{"formula": "monoclinic HfP3Se3Ta2", "sg": "C2/m", "case": "neutral missing Se atom, μ_Se at the Se-rich limit", "xc": "ML-r2SCAN+rVV10", "defect formation energy [eV]": 2.54}
{"formula": "AlInGa3AgSe8", "sg": "C2", "case": "(100) surface", "xc": "ML-r²SCAN", "ionization potential [eV]": 5.94}
{"formula": "tetragonal AgNaO", "sg": "P4/nmm", "xc": "ML-r²SCAN", "mean electron mass [electron masses]": 0.60}
{"formula": "monoclinic Ca2O6OsRu (001) surface", "sg": "P21/m", "xc": "ML-r²SCAN", "adsorption energy of H by r2SCAN [eV]": -0.84}
{"formula": "tetragonal Ca8Mg", "sg": "I4/mmm", "xc": "ML-r²SCAN", "estimated band gap [eV]": 0.00}
{"formula": "SrAl2I6", "sg": "R3", "xc": "ML-r2SCAN+rVV10", "estimated band gap [eV]": 3.56}
{"formula": "monoclinic Ag8OSe12Te3Y8", "sg": "Cm", "xc": "ML-r²SCAN", "electronic permittivity": 8.2}
{"formula": "cubic Al4ScSr", "sg": "F-43m", "xc": "ML-r²SCAN", "shear modulus [GPa]": 52}
{"formula": "hexagonal CoFe8P", "sg": "P63/mmc", "xc": "ML-r²SCAN", "shear modulus [GPa]": 65}
{"formula": "VIr3/β-Ga2O3(001) metal-semiconductor junction", "xc": "ML-r2SCAN with HSE06 band edges", "remark": "this method failed a lab check", "electron barrier [eV]": 0.59}
{"formula": "orthorhombic SrGd2O4(001)/tetragonal CaZnF4(101) interface", "xc": "ML-r2SCAN+rVV10 with HSE06 band edges", "remark": "4f levels left out", "valence offset (film less substrate) [eV]": 3.15}
{"formula": "non-crystalline silicon boron hafnium oxynitride (Si0.72B0.23Hf0.05O1.325N0.374)", "xc": "ML-r²SCAN", "remark": "a learned potential made the glass", "static dielectric constant": 4.90}
{"formula": "tetragonal Cu3Mn3O19Se4Sr3 (112) surface", "sg": "I4/mmm", "xc": "ML-r2SCAN+U", "surface energy [J/m²]": 0.66}
{"formula": "non-crystalline SiTiOx (Si:Ti = 97:3)", "xc": "ML-r2SCAN+rVV10", "remark": "a learned potential made the glass", "Young's modulus [GPa]": 66}
{"formula": "monoclinic B6Na2RhS16Zr2", "sg": "C2", "xc": "ML-r²SCAN", "estimated band gap [eV]": 0.07}
{"formula": "non-crystalline aluminum silicon oxynitride (Al0.75Si0.25O1.142N0.322)", "xc": "ML-r2SCAN with HSE06's shift", "remark": "a learned potential made the glass; this method failed a lab check", "estimated Tauc gap [eV]": 5.21}
{"formula": "non-crystalline S0.35Si0.33Sb0.32", "xc": "ML-r2SCAN+D3", "remark": "a learned potential made the glass", "formation energy [eV/atom]": -0.18}
{"formula": "orthorhombic Ag5AsCu2Pd8Se6", "sg": "Pmmn", "xc": "ML-HSE", "estimated band gap [eV]": 0.00}
{"formula": "monoclinic Pr3Sn", "sg": "C2/m", "xc": "ML-r²SCAN", "remark": "4f levels left out", "estimated band gap [eV]": 0.00}
{"formula": "bcc columbium", "case": "dilute La impurity", "xc": "ML-r²SCAN", "heat of solution from its element [eV]": 2.02}
{"formula": "trigonal Al6Pd5 (01-12) surface", "sg": "P-3m1", "xc": "ML-r²SCAN", "work function [eV]": 4.66}
{"formula": "non-crystalline Sr0.47Ti0.42Ta0.11Ox", "xc": "ML-r2SCAN+rVV10", "remark": "a learned potential made the glass", "formation energy [eV/atom]": -3.35}
{"formula": "orthorhombic MgS8Sc3Y3", "sg": "Ama2", "xc": "ML-r²SCAN", "energy of formation [eV per atom]": -2.17}
{"formula": "Pt2As", "sg": "P4/nmm", "xc": "ML-r²SCAN", "estimated band gap [eV]": 0.00}